Estimates, from a fitted model

# ML-estimated elastic constant C44 [GPa]
Fe2Sr = 22.2
HfCu = 64
Br5CrNa2 = 8.3
Cu5Hf = 68
MgP2 = 28.2
RbNaSO4 = 18.2
CoCrZr = 57
Zn3SnSe4 = 19.3
FeY = 37.1
ErV0.96As0.04O4 = 49.0
Cr6K7P3O29 = 10.0
Ta0.63W0.37 = 84
Ti2Al2O7 = 81
RhCo3Ge8 = 59
Ag0.98Rh0.02 = 46.5
Ag0.95Au0.05 = 46.2
Ir0.96Nb0.04 = 244
Cd2Ge = 26.4
YBi3Se3Br6 = 11.3
LuB2Rh2C = 37.2
W3Ir0.76Co0.24 = 117
Bi0.97Ge0.03 = 12.7
Ti0.89Fe0.11O1.9259 = 77
Ce3Li4Ba4Ge6 = 27.3